In place of calculations or measurements, all entries below give a machine-learned model's estimate of what the named method would yield. Some random noise has been added.

Result for Rh(111) on Hf-ended orthorhombic perovskite-type SrHfO3(101) with a sheet density of 3.0e14 B atoms per cm² where the two meet (remark: this method failed a lab check: a work of adhesion's change between two substrates), ML-r2SCAN+rVV10 level, work of separation: about 2.1 J/m².
At the ML-r2SCAN level, the segregation energy per atom (most stable interface position minus a position inside the semiconductor) for a single As atom replacing Si at the buried interface of amorphous AlO1.29N0.14-covered Si(001) (remark: an idealized interface; a learned potential made the glass) is -0.61 eV.
According to ML-r2SCAN, the film-substrate work of separation (including relaxation, with the impurity remaining on the surface where it is more stable) for Zr(0001) in contact with Ti-ended TiB2(0001) (aluminium diboride structure) across an interface containing an amount of Mn equivalent to 1.17 ML (remark: not checked against measurements) equals about 4.8 J/m².
Density functional theory with ML-HSE06 puts the interstitial binding energy (relative to the existing neutral cluster and a distant neutral interstitial, positive if bound) for the Ti_i defect held at a complex of one vacancy and three Sn on adjoining lattice sites in Si at 1.7 eV.
